Surrogate-model predictions

Task: estimate the ML-r2SCAN+rVV10 result for tantalum phosphide (101) (I4$_{1}$md)/indium(I) iodide (001) (Cmcm) (remark: this method failed a lab check: work of separation).
Answer: separation work 0.95 J/m²

Task: estimate the ML-r2SCAN+rVV10 result for molybdenum(100) (Im$\bar{3}$m)/beryllium selenide (110) (F$\bar{4}$3m) (remark: this method failed a lab check: work of separation).
Answer: separation work 1.95 J/m²

Task: estimate the ML-r2SCAN+rVV10 result for CuAu(110) (P4/mmm)/barium orthostannate (001) (I4/mmm) (remark: this method failed a lab check: work of separation).
Answer: separation work 0.78 J/m²

Task: estimate the ML-r2SCAN+rVV10 result for BaAg$_{5}$(11$\bar{2}$1) (P6/mmm)/barium hexafluorostannate (10$\bar{1}$0) (R$\bar{3}$) (remark: this method failed a lab check: work of separation).
Answer: separation work 0.57 J/m²

Task: estimate the ML-r2SCAN+rVV10 result for P6/mmm BaAg5(11-21) on P21/c MoO2(100).
Answer: separation work 1.19 J/m²

Q: What does ML-r2SCAN+rVV10 give for P63/mmc Zr(10-11) on P63mc KSnAs(10-10) (remark: this method failed a lab check: work of separation)?
A: The separation work is 2.13 J/m².

Task: estimate the ML-r2SCAN+rVV10 result for Fm-3m Ag(110) on P63/mmc Ti(0001).
Answer: separation work 2.92 J/m²

Task: estimate the ML-r2SCAN+rVV10 result for Ru(0001) on VSi-ended V3Si(001) (A15 structure) (remark: this method has passed no lab check, and failed one on pairs that react).
Answer: ideal work of separation (W$_{sep}$) 5.77 J/m²

Task: estimate the ML-r2SCAN+rVV10 result for zinc metasilicate (010) (C2/c)/OsAl$_{2}$(101) (I4/mmm).
Answer: separation work 1.69 J/m²

Q: What does ML-r2SCAN+rVV10 give for P63/mmc InSe(0001) on P42/mmc PtS(100)?
A: The separation work is 0.67 J/m².

Q: What does ML-r2SCAN+rVV10 give for LaCd(110) (Pm$\bar{3}$m)/ThRh$_{3}$(110) (Pm$\bar{3}$m)?
A: The separation work is 4.07 J/m².

Q: What does ML-r2SCAN+rVV10 give for erbium arsenide (100) (Fm$\bar{3}$m)/barium sulfide (100) (Fm$\bar{3}$m) (remark: this method failed a lab check: work of separation)?
A: The separation work is 0.51 J/m².

Task: estimate the ML-r2SCAN+rVV10 result for SrSn(001) (Cmcm)/tantalum nitride (11$\bar{2}$0) (P$\bar{6}$m2).
Answer: separation work 2.11 J/m²

Q: What does ML-r2SCAN+rVV10 give for lithium(111) (Im$\bar{3}$m)/technetium(0001) (P6$_{3}$/mmc)?
A: The separation work is 2.2 J/m².

Q: What does ML-r2SCAN+rVV10 give for CuPd(110) on Sb2O3(100) (valentinite structure) (remark: this method failed a lab check: a work of adhesion's change between two substrates)?
A: The ideal work of separation (W$_{sep}$) is 0.75 J/m².

Q: What does ML-r2SCAN+rVV10 give for strontium bismuth tantalate (100) (Cmc2$_{1}$)/barium molybdate (001) (I4$_{1}$/a)?
A: The separation work is 0.99 J/m².

Q: What does ML-r2SCAN+rVV10 give for Pd$_{7}$Se$_{2}$(001) (P2$_{1}$/c)/diplatinum silicide (112) (I4/mmm)?
A: The separation work is 2.86 J/m².

Q: What does ML-r2SCAN+rVV10 give for LuPd(111) (Pm$\bar{3}$m)/Pt$_{2}$Ge(10$\bar{1}$0) (P$\bar{6}$2m)?
A: The separation work is 3.95 J/m².

Task: estimate the ML-r2SCAN+rVV10 result for P63/mmc V2AlC(0001) on P4/nmm TaMoN(001).
Answer: separation work 3.21 J/m²

Q: What does ML-r2SCAN+rVV10 give for scandium monogermanide (111) (Cmcm)/cadmium chloride (0001) (R$\bar{3}$m) (remark: this method failed a lab check: work of separation)?
A: The separation work is 0.32 J/m².

Q: What does ML-r2SCAN+rVV10 give for Pnma Bi2S3(100) on F-43m VFeSb(110)?
A: The separation work is 1.45 J/m².

Q: What does ML-r2SCAN+rVV10 give for rubidium chloride (100) (Fm$\bar{3}$m)/ruthenium monosilicide (100) (P2$_{1}$3)?
A: The separation work is 0.76 J/m².

Q: What does ML-r2SCAN+rVV10 give for Ti$_{6}$Ge$_{5}$(010) (Ibam)/AsS$_{2}$(100) (P2$_{1}$) (remark: this method failed a lab check: work of separation)?
A: The separation work is 3 J/m².

Task: estimate the ML-r2SCAN+rVV10 result for niobium-germanium(111) (Pm$\bar{3}$n)/lithium sulfide (111) (Fm$\bar{3}$m) (remark: this method failed a lab check: work of separation).
Answer: separation work 1.62 J/m²